Task: estimate the ML-r2SCAN+rVV10 result for amorphous P23Te77 (remark: a learned potential made the glass).
Answer: ΔE_f 0.2 eV per atom

Q: What does ML-r2SCAN+rVV10 give for glassy Te-As-Sb (41 at.% As and 6 at.% Sb, balance Te) (remark: a learned potential made the glass)?
A: The ΔE_f is 0.1 eV per atom.

Q: What does ML-r2SCAN+rVV10 give for glassy NaYON (27.9 at.% Na, 26.8 at.% Y, 27.6 at.% O and 17.7 at.% N) (remark: a learned potential made the glass)?
A: The ΔE_f is -2.1 eV per atom.

Q: What does ML-r2SCAN+rVV10 give for glassy gallium zinc tin magnesium oxide (Ga₀.₆₃Zn₀.₁₅Sn₀.₁₂Mg₀.₁O₁.₄₃₅) (remark: a learned potential made the glass)?
A: The ΔE_f is -2.0 eV per atom.